The following values are all machine-learning estimates of the named functional's results, rather than calculations or measurements. Some random noise has been added.

The entry for substitutional As on the Si site immediately neighbouring Nb at a site normally held by Ge in SiGe records the ML-HSE06 pair binding energy (energy of the isolated neutral defects minus that of the neutral pair) as 1.3 eV.
The table lists the ML-HSE06 association energy (energy released on pairing, with all species neutral) for Mg on a host lattice site and an interstitial Pd atom side by side in germanium as 1.3 eV.
ML-HSE06 predicts the neutral-pair binding energy for the first-neighbour pair formed by a vacancy on the Si sublattice and N substituting for Si in SiGe, ordered as zinc blende (the real alloy is random) to be about 0.7 eV.
According to ML-HSE06, the binding energy (neutral pair relative to its separate neutral parts, positive if bound) for the Zr_Si substitutional defect in the first coordination shell of one Ag atom in an interstitial position in SiGe, ordered as zinc blende (the real alloy is random) equals 2.0 eV.
This section concerns the nearest-neighbour pair of a single Mg atom replacing Ge and Bi occupying one Ge site in Ge, whose pairing energy (isolated neutral defects minus neutral pair, positive if bound) in ML-HSE06 is about 1.61 eV.
The value we adopt for the ML-HSE06 neutral-state binding energy of the Cu interstitial in the first coordination shell of a single Zr atom replacing Si in SiGe is 2.0 eV.
Note on the N-on-Ge substitution adjacent to the Na_Si substitutional defect in SiGe: pair binding strength (energy by which the neutral pair lies below its separate neutral constituents) with ML-HSE06 is 2.7 eV.
Evaluating the neutral-state binding energy for the 1NN complex of a monovacancy with a single Ta atom replacing Si in Si (Fd-3m) with ML-HSE06 gives 3.4 eV.
The ML-HSE06 functional places the defect-pair binding energy for the nearest-neighbour configuration of a single Ru interstitial and the Ru interstitial in Ge (Fd-3m) (remark: all defects neutral) at 1.2 eV.
Estimated binding energy (separated minus paired, all defects neutral) for interstitial Cl and the Nb interstitial on neighbouring sites in Ge (ML-HSE06): 0.4 eV.
According to ML-HSE06, the defect-pair binding energy for the nearest-neighbour configuration of one Ca atom in place of a host Ge atom and Ca at a site normally held by Ge in Ge (Fd-3m) (remark: all defects neutral) equals 2.3 eV.
For the pairing energy (isolated neutral defects minus neutral pair, positive if bound) of Si with Mo on the Si sublattice sitting right next to one C atom in an interstitial position, ML-HSE06 yields about 2.22 eV.
We report the ML-HSE06 overall cluster binding energy (all species neutral, positive when more stable than the fully separated parts) for a cluster of two S and one In substituted next to a vacancy in Si (Fd-3m) as 7.40 eV.
